{"formula": "Ni2PtCo2Sb", "sg": "#194", "xc": "ML-r2SCAN+rVV10", "predicted band gap Eg [eV]": 0.00}
{"formula": "1L MoSi2N4 supported on RuO2(110)", "xc": "ML-r2SCAN+rVV10", "unrelaxed W_sep [J m-2]": 0.39}
{"formula": "Al2GeSe", "sg": "#122", "case": "P dopant on a Se site", "xc": "ML-hybrid DFT (HSE06)", "remark": "further charges may be stable", "acceptor ionization energy (0/−) [eV]": 0.13}
{"formula": "melt-quenched amorphous Ga13Sb55Se32", "xc": "ML-r2SCAN+D3", "remark": "a learned potential made the glass", "energy of formation [eV per atom]": -0.17}
{"formula": "Sc4Co3In", "sg": "#123", "xc": "ML-DFT (r2SCAN)", "plasma frequency ωp [eV]": 3.68}
{"formula": "trigonal CaO2H2(0001)/α-CaF2(111) heterojunction", "xc": "ML-r2SCAN+rVV10 with HSE06 band edges", "VBO (film − the substrate) [eV]": 2.75}
{"formula": "amorphous SiO2/HfO2 with a mixed-oxide dipole layer (75% Gd, 25% Ga)", "xc": "ML-DFT (r2SCAN)", "remark": "a learned potential made the glass; this method failed a lab check; the HfO2 is largely crystalline", "threshold voltage shift [V]": -0.345}
{"formula": "MgIn2GeN4", "sg": "#81", "xc": "ML-hybrid DFT (HSE06)", "predicted band gap Eg [eV]": 1.96}